ML estimates for possibly hypothetical materials:

Q: What does ML-r²SCAN give for Cu8GeS6 (Pna21, No. 33) (T = 300 K)?
A: The lattice contribution to thermal conductivity in the isotopically pure limit is 0.58 W/(m·K).

Task: estimate the ML-r2SCAN+U result for Bi2Fe4O9 (Pbam) (at 300 K).
Answer: lattice contribution to thermal conductivity in the isotopically pure limit 3.9 W/(m·K)

Q: What does ML-r²SCAN give for Y3FeO6 (Cmc21) (at 300 K)?
A: The lattice contribution to thermal conductivity in the isotopically pure limit is 5.1 W/(m·K).

Q: What does ML-r²SCAN give for Be2SnTiN4 (I-4) (temperature: 300)?
A: The lattice contribution to the thermal conductivity at 300 K (directional average, single isotope per element, r2SCAN + BTE) is 31.8 W/(m·K).

Q: What does ML-r2SCAN+U give for BaPbF4 (barium lead fluoride) (P-1, No. 2) (T = 300 K)?
A: The lattice contribution to thermal conductivity in the isotopically pure limit is 1.07 W/(m·K).

Q: What does ML-r²SCAN give for LiBa3TeF5 (P4/nmm)?
A: The lattice contribution to the thermal conductivity at 300 K (directional average, single isotope per element, r2SCAN + BTE) is 2.30 W/(m·K).

Task: estimate the ML-r²SCAN result for Bi2FeInSe6 (bismuth iron indium selenide) (R3, No. 146) (T = 300 K).
Answer: lattice contribution to thermal conductivity in the isotopically pure limit 0.93 W/(m·K)

Task: estimate the ML-r²SCAN result for LiAsO3 (R3c).
Answer: lattice contribution to the thermal conductivity at 300 K (directional average, single isotope per element, r2SCAN + BTE) 18.0 W/(m·K)

Task: estimate the ML-r²SCAN result for K3NaGa4TeO10 (P-1, No. 2) (temperature: 300).
Answer: lattice contribution to the thermal conductivity at 300 K (directional average, single isotope per element, r2SCAN + BTE) 1.40 W/(m·K)

Task: estimate the ML-r2SCAN+U result for MnPoO3 (R-3) (at 300 K).
Answer: lattice contribution to thermal conductivity in the isotopically pure limit 2.89 W/(m·K)

Task: estimate the ML-r²SCAN result for MgZnCl4 (magnesium zinc chloride) (P21/c, No. 14).
Answer: lattice contribution to the thermal conductivity at 300 K (directional average, single isotope per element, r2SCAN + BTE) 0.93 W/(m·K)

Q: What does ML-r²SCAN give for SrZnSbF (P4/nmm)?
A: The lattice contribution to the thermal conductivity at 300 K (directional average, single isotope per element, r2SCAN + BTE) is 2.38 W/(m·K).